{"formula": "P2Si2O8(OH)2·H2O", "sg": "P21212", "case": "(110) surface", "xc": "ML-r²SCAN+U+rVV10", "surface energy γ [J m⁻²]": 0.63}